Formula	Symmetry	System	Theory	Result
calcium gluconate (C₁₂H₂₂CaO₁₄)	C2	-	ML-DFT-r2SCAN	mean lattice thermal conductivity with one isotope of each element at 300 K by the Boltzmann equation in r2SCAN 1.49 W/(m K)
InPt₂S₁₃Sc₃Y₂	P1	temperature: 300	ML-r2SCAN+rVV10	mean lattice thermal conductivity with one isotope of each element at 300 K by the Boltzmann equation in r2SCAN 2.34 W/(m K)
CuS2O7	P-1	at 300 K	ML-DFT-r2SCAN	isotopically pure lattice thermal conductivity 1.46 W/(m K)
SSe₂Sr₃	Cc	-	ML-r2SCAN+rVV10	mean lattice thermal conductivity with one isotope of each element at 300 K by the Boltzmann equation in r2SCAN 2.56 W/(m K)
magnesium indium selenide (MgIn₂Se₄)	Fd3̄m	T = 300 K	ML-DFT-r2SCAN	isotopically pure lattice thermal conductivity 3.7 W/(m K)
CrLiO₆Si₂	P1̄	T = 300 K	ML-r2SCAN+U	isotopically pure lattice thermal conductivity 7.4 W/(m K)
Ge₂RuS₂	P2₁/c	temperature: 300	ML-DFT-r2SCAN	mean lattice thermal conductivity with one isotope of each element at 300 K by the Boltzmann equation in r2SCAN 14.9 W/(m K)
calcium nitride chloride (Ca₂NCl)	P6₃/mmc	T = 300 K	ML-DFT-r2SCAN	isotopically pure lattice thermal conductivity 6.1 W/(m K)
InSe₃Tb	Pnma	T = 300 K	ML-DFT-r2SCAN	isotopically pure lattice thermal conductivity 1.16 W/(m K)
As₂Sb₁₄Se₅Te₃₅	C2/m	temperature: 300	ML-DFT-r2SCAN	mean lattice thermal conductivity with one isotope of each element at 300 K by the Boltzmann equation in r2SCAN 0.66 W/(m K)
BaO₉Pd₄	P321	T = 300 K	ML-DFT-r2SCAN	isotopically pure lattice thermal conductivity 9.8 W/(m K)
AlGaAsP	R3m	-	ML-DFT-r2SCAN	mean lattice thermal conductivity with one isotope of each element at 300 K by the Boltzmann equation in r2SCAN 49 W/(m K)
NaRbS₄Sc₂	R3̄m	T = 300 K	ML-DFT-r2SCAN	isotopically pure lattice thermal conductivity 4.2 W/(m K)
BiCsK₂	Fm3̄m	-	ML-r2SCAN+rVV10	mean lattice thermal conductivity with one isotope of each element at 300 K by the Boltzmann equation in r2SCAN 0.61 W/(m K)
AgHoSSe	P3m1	-	ML-r2SCAN+rVV10	mean lattice thermal conductivity with one isotope of each element at 300 K by the Boltzmann equation in r2SCAN 1.04 W/(m K)
Ga₂S₅SrZn	P1	T = 300 K	ML-DFT-r2SCAN	isotopically pure lattice thermal conductivity 1.49 W/(m K)
NiTe₂Zn	I4̄2d	-	ML-DFT-r2SCAN	mean lattice thermal conductivity with one isotope of each element at 300 K by the Boltzmann equation in r2SCAN 8.4 W/(m K)
KAg3Ge2Te2O12	P2	at 300 K	ML-DFT-r2SCAN	isotopically pure lattice thermal conductivity 1.80 W/(m K)
Na2CeYS4	P2/m	-	ML-DFT-r2SCAN	mean lattice thermal conductivity with one isotope of each element at 300 K by the Boltzmann equation in r2SCAN 3.5 W/(m K)
O₄PdW	P2/c	-	ML-DFT-r2SCAN	mean lattice thermal conductivity with one isotope of each element at 300 K by the Boltzmann equation in r2SCAN 10.5 W/(m K)
samarium pyrogermanate (Sm₂Ge₂O₇)	Pm	-	ML-DFT-r2SCAN	mean lattice thermal conductivity with one isotope of each element at 300 K by the Boltzmann equation in r2SCAN 2.99 W/(m K)
Cl₁₂HfK₄O₃₉Sn₃	C2/c	T = 300 K	ML-DFT-r2SCAN	isotopically pure lattice thermal conductivity 0.66 W/(m K)
Ag₂BeC₄O₈	Pnma	T = 300 K	ML-DFT-r2SCAN	isotopically pure lattice thermal conductivity 1.03 W/(m K)
BiFSr₂	Cmcm	T = 300 K	ML-DFT-r2SCAN	isotopically pure lattice thermal conductivity 1.55 W/(m K)